Estimated by a model fitted to DFT

Q: What does ML-predicted r2SCAN+rVV10 give for Fm-3m ThP(100) on Fd-3m ZrW2(100)?
A: The work of separation is 2.88 J/m².

Task: estimate the ML-predicted r2SCAN+rVV10 result for P21/c Ca3WO6(001) on Pm-3m Na3OCl(100).
Answer: work of separation 1.15 J/m²

Q: What does ML-predicted r2SCAN+rVV10 give for tetragonal yttrium tetraboride (001) grown on fcc aluminum(100)?
A: The work of separation is 2.49 J/m².

Task: estimate the ML-predicted r2SCAN+rVV10 result for hcp osmium(0001) grown on tetragonal dihafnium silicide (001).
Answer: work of separation 5.21 J/m²

Task: estimate the ML-predicted r2SCAN+rVV10 result for Pnma IrGe(001) on Pnma PdSi(101).
Answer: work of separation 2.56 J/m²

Q: What does ML-predicted r2SCAN+rVV10 give for orthorhombic ScAlN2(110) [wurtzite (10-10)] grown on rhombohedral aluminum fluoride (11-20)?
A: The work of separation is 2.36 J/m².

Task: estimate the ML-predicted r2SCAN+rVV10 result for cubic strontium oxide (100) grown on orthorhombic dicalcium germanide (001).
Answer: work of separation 0.75 J/m²

Q: What does ML-predicted r2SCAN+rVV10 give for P4/nmm Ta2Se(001) on I4/mcm Mo5Si3(110)?
A: The work of separation is 1.29 J/m².

Task: estimate the ML-predicted r2SCAN+rVV10 result for tetragonal dihafnium silicide (101) grown on hexagonal molybdenum monocarbide (10-10).
Answer: work of separation 4.19 J/m²

Task: estimate the ML-predicted r2SCAN+rVV10 result for pyrochlore calcium pyrotantalate (110) grown on trigonal strontium metaantimonate (10-11).
Answer: work of separation 0.91 J/m²

Q: What does ML-predicted r2SCAN+rVV10 give for WC-type molybdenum phosphide (0001) grown on L12 trinickel silicide (111)?
A: The work of separation is 4.84 J/m².

Q: What does ML-predicted r2SCAN+rVV10 give for cubic LaPb3(110) grown on cubic FeNi3(110)?
A: The work of separation is 2.64 J/m².

Task: estimate the ML-predicted r2SCAN+rVV10 result for I4/mcm CoSn2(100) on Fm-3m Rh(111).
Answer: work of separation 2.82 J/m²

Q: What does ML-predicted r2SCAN+rVV10 give for Pm-3m YbHg(111) on Fddd Ag2SO4(001) (remark: this method failed a lab check: work of separation)?
A: The work of separation is 1.85 J/m².

Q: What does ML-predicted r2SCAN+rVV10 give for orthorhombic Pt2Ge3(100) grown on tetragonal Ta3B2(100)?
A: The work of separation is 5.85 J/m².

Task: estimate the ML-predicted r2SCAN+rVV10 result for cubic FeCo(110) grown on delafossite PtCoO2(11-20).
Answer: work of separation 3.07 J/m²

Task: estimate the ML-predicted r2SCAN+rVV10 result for cubic ScPt3(111) grown on Cu3Au-type PaIr3(100).
Answer: work of separation 4.15 J/m²

Task: estimate the ML-predicted r2SCAN+rVV10 result for CsCl-type SmRh(100) grown on cubic sodium chloride (110) (remark: this method failed a lab check: work of separation).
Answer: work of separation 0.74 J/m²

Q: What does ML-predicted r2SCAN+rVV10 give for cubic TiIr3(100) grown on tetragonal XeIF7(001) (remark: this method failed a lab check: work of separation)?
A: The work of separation is 0.71 J/m².

Q: What does ML-predicted r2SCAN+rVV10 give for cubic ytterbium(110) grown on orthorhombic dicobalt silicide (100)?
A: The work of separation is 3.03 J/m².

Q: What does ML-predicted r2SCAN+rVV10 give for orthorhombic magnesium silicon nitride (100) grown on rhombohedral Y6WO12(01-12)?
A: The work of separation is 2.01 J/m².

Task: estimate the ML-predicted r2SCAN+rVV10 result for hexagonal holmium(10-11) grown on cubic yttrium antimonide (100).
Answer: work of separation 1.68 J/m²

Q: What does ML-predicted r2SCAN+rVV10 give for bcc tantalum(100) grown on fluorite-type nickel disilicide (111)?
A: The work of separation is 4.16 J/m².

Q: What does ML-predicted r2SCAN+rVV10 give for rhombohedral bismuth(0001) grown on hexagonal Ta3AlC2(0001)?
A: The work of separation is 1.43 J/m².

Q: What does ML-predicted r2SCAN+rVV10 give for scandium(0001) deposited on W-ended CuAl2-structured ditungsten boride (001) (remark: this method has passed no lab check, and failed one on pairs that react)?
A: The work of separation is 4.54 J/m².

Task: estimate the ML-predicted r2SCAN+rVV10 result for monoclinic neodymium disulfide (010) grown on trigonal praseodymium oxyselenide (01-11).
Answer: work of separation 0.85 J/m²

Q: What does ML-predicted r2SCAN+rVV10 give for hcp lutetium(0001) grown on monoclinic tantalum pentoxide (100) (remark: this method failed a lab check: work of separation)?
A: The work of separation is 2.95 J/m².

Q: What does ML-predicted r2SCAN+rVV10 give for hexagonal SrPd5(10-10) grown on monoclinic zinc metasilicate (100) (remark: this method failed a lab check: work of separation)?
A: The work of separation is 2.04 J/m².

Task: estimate the ML-predicted r2SCAN+rVV10 result for monoclinic scandium niobate (010) grown on hafnium oxide (010) [Pbca].
Answer: work of separation 2.95 J/m²

Task: estimate the ML-predicted r2SCAN+rVV10 result for hexagonal La10Si8O3(10-10) grown on orthorhombic iron diselenide (010) (remark: this method failed a lab check: work of separation).
Answer: work of separation 1.88 J/m²

Task: estimate the ML-predicted r2SCAN+rVV10 result for tetragonal pentavanadium trisilicide (110) grown on cubic YIr2(110).
Answer: work of separation 4.85 J/m²

Q: What does ML-predicted r2SCAN+rVV10 give for cubic scandium antimonide (100) grown on L12 ThRh3(111)?
A: The work of separation is 2.38 J/m².